None of the values below was calculated or measured; each is a machine-learned estimate of what the named method would yield. Some random noise has been added.

Next is Ta(110)/Sc2O3(110) (bixbyite structure) with 4.4e14 Zr atoms per square centimetre between film and substrate (remark: not checked against measurements), where ML-predicted r2SCAN puts the work of separation (relaxed, with the impurity staying on whichever surface gives the lower energy) at 2.07 J/m².
What does ML-predicted r2SCAN+rVV10 give for the impurity-modified work of separation of Cu3Au(111) bonded to rutile-type IrO2(110) with Cl at 6.7 atoms per nm² in between (remark: this method has passed no lab check, and failed one on pairs that react)? 0.7 J/m2.
Turning to Pd(001) on ZnO(10-10) (wurtzite structure) with an amount of B equivalent to 1/3 ML trapped beneath the film (remark: not checked against measurements), the ML-predicted r2SCAN film-substrate work of separation (including relaxation, with the impurity remaining on the surface where it is more stable) amounts to about 1.9 J/m².
The ML-predicted r2SCAN+rVV10 number for the work of separation (relaxed separated slabs minus the joined interface, per unit area, with the impurity on its preferred side) of Ba(110) deposited over a sheet density of 9.4e14 N atoms per cm² on β-NaFeO2-type MgSiN2(100) (remark: this method failed its lab check) is about 0.9 J/m2.
